Properties predicted by machine learning for known or invented materials:

When the Ir-Ga compound Ir3Ga in P63/mmc, hexagonal is calculated with ML-r2SCAN meta-GGA, the elastic constant (C44) is 75.9 GPa.
When the Ca-Au-Cu compound Ca2Au6Cu in Fm-3m, cubic is calculated with ML-r2SCAN meta-GGA, the elastic constant (C44) is 18.2 GPa.
We ran ML-r2SCAN meta-GGA on the Zr-Cr-In compound Zr6CrIn2 in P-62m, hexagonal and found that its elastic constant (C44) is 56.4 GPa.
When the dysprosium iron germanide Dy2FeGe2 in C2/m, monoclinic is calculated with ML-r2SCAN meta-GGA, the elastic constant (C44) is 65.1 GPa.